crystal & symmetry & functional & remark & estimated energy gap [eV] \\
\hline
FrAg$_{2}$As & Pmmn, No. 59 & ML-HSEsol & - & 0.87 \\
CsTmSiS4 & R3m & ML-HSE06 & 4f levels left out & 3.50 \\
Rb2MgZn2Si2H10 & P-1 & ML-DD-RSH-CAM with spin-orbit coupling & - & 4.55 \\
TlKGeSe4 & I4mm & ML-HSE06 & - & 1.77 \\
Mn$_{5}$V$_{3}$P$_{4}$H$_{4}$O$_{24}$ & P1, No. 1 & ML-HSE06 & - & 2.56 \\
HfRhRu$_{4}$Si$_{2}$ & P4/mmm, No. 123 & ML-HSE06 & - & 0.00 \\
Tl$_{8}$SiTe$_{11}$O$_{2}$ & P-42m, No. 111 & ML-HSE06 & - & 0.37 \\
KHoO$_{2}$ & P6$_{3}$/mmc, No. 194 & ML-GW (G0W0 from r²SCAN) & 4f levels left out & 6.39 \\
Rb$_{2}$NaBCl$_{6}$ & Fm-3m, No. 225 & ML-HSE06 & - & 5.08 \\
HoCrO3 & Pnma & ML-HSE06+D3 & 4f levels left out & 4.50 \\
TlSc$_{4}$S$_{3}$ & P6$_{3}$/mmc, No. 194 & ML-HSE06 & - & 0.00 \\
ScBiTe$_{3}$ & Cmc2$_{1}$, No. 36 & ML-HSE06 & - & 1.13 \\
Ag$_{2}$Ni$_{2}$Mn$_{3}$FePd$_{2}$(PO$_{4}$)$_{6}$ & C2, No. 5 & ML-HSE06 & - & 2.37 \\
K$_{2}$ScCl$_{5}$·H$_{2}$O & Pnma, No. 62 & ML-HSE06 & - & 5.65 \\
Zn2Sn2SbP3 & Pc & ML-HSE06 & - & 1.05 \\
Ba$_{4}$ZnScWMoO$_{12}$ & Pmmn, No. 59 & ML-HSE06+D3 & - & 1.35 \\
K36C11Te18F & C2 & ML-HSEsol & - & 0.81 \\
Be$_{2}$Cd$_{2}$Te$_{3}$Se & C2, No. 5 & ML-HSE06 & - & 2.47 \\
Mg$_{3}$NiTh$_{4}$O$_{12}$ & R-3, No. 148 & ML-HSE06 & - & 5.30 \\
BeRuN2 & I-42d & ML-HSE06 & - & 0.10 \\
SrLaLiS3 & C2/m & ML-evGW0 & - & 3.47 \\
La$_{4}$P$_{2}$Te & R-3m, No. 166 & ML-HSE06 & - & 0.00 \\
Ba$_{5}$Zn$_{6}$W$_{6}$O$_{29}$ & P-3m1, No. 164 & ML-HSE06 & - & 4.26 \\
MnCr$_{2}$GeS$_{6}$ & R3, No. 146 & ML-G0W0 with spin-orbit coupling & - & 0.90 \\